Machine-learning estimates, not calculations

rhombohedral HgIn(011̄2) with an orthorhombic ScSi(010) overlayer / ML-predicted r2SCAN+rVV10 / interface separation energy: 1.6 J m⁻²
rhombohedral AlF₃(011̄2) with a brownmillerite Ca₂Al₂O₅(010) overlayer / ML-predicted r2SCAN+rVV10 / interface separation energy: 1.83 J m⁻²
face-centered cubic Pd(110) with an orthorhombic Cr₃C₂(001) overlayer / ML-predicted r2SCAN+rVV10 / interface separation energy: 4.42 J m⁻²
monoclinic AlNbO₄(001) with an orthorhombic ScSi(111) overlayer / ML-predicted r2SCAN+rVV10 (remark: this method failed a lab check: work of separation) / interface separation energy: 0.79 J m⁻²
trigonal Ti₃O(101̄0) with a cubic ScB₁₂(111) overlayer / ML-predicted r2SCAN+rVV10 / interface separation energy: 5.42 J m⁻²
face-centered cubic Al(100) with a hexagonal AlB₂(101̄2) overlayer / ML-predicted r2SCAN+rVV10 / interface separation energy: 2.05 J m⁻²
t-ZrO₂(100) with a hexagonal Nb₃Se₄(101̄0) overlayer / ML-predicted r2SCAN+rVV10 (remark: this method failed a lab check: work of separation) / interface separation energy: 1.55 J m⁻²
B2 PrCd(110) with a tetragonal NbAs(103) overlayer / ML-predicted r2SCAN+rVV10 / interface separation energy: 2.03 J m⁻²
rhombohedral PtTe(0001) with a tetragonal Pt₂Si(101) overlayer / ML-predicted r2SCAN+rVV10 / interface separation energy: 1.85 J m⁻²
P63/mmc WB2(0001) on R3c BiAlO3(11-20) / ML-predicted r2SCAN+rVV10 (remark: this method failed a lab check: work of separation) / interface separation energy: 3.67 J m⁻²
orthorhombic MgB₇(010) with a cubic ScAl₃(110) overlayer / ML-predicted r2SCAN+rVV10 (remark: this method failed a lab check: work of separation) / interface separation energy: 2.8 J m⁻²
cubic MgPd(100) with a hexagonal AuSn(0001) overlayer / ML-predicted r2SCAN+rVV10 / interface separation energy: 2.62 J m⁻²
cubic YP(100) with a face-centered cubic Pd(111) overlayer / ML-predicted r2SCAN+rVV10 / interface separation energy: 2.77 J m⁻²
cubic YB₁₂(110) with a cubic Ir(110) overlayer / ML-predicted r2SCAN+rVV10 / interface separation energy: 4.63 J m⁻²
CaFe2O4-type SrY₂O₄(001) with a cubic PtAl(100) overlayer / ML-predicted r2SCAN+rVV10 (remark: this method failed a lab check: work of separation) / interface separation energy: 1.58 J m⁻²
M-GdNbO₄(110) with an antifluorite Ir₂P(111) overlayer / ML-predicted r2SCAN+rVV10 (remark: this method failed a lab check: work of separation) / interface separation energy: 1.09 J m⁻²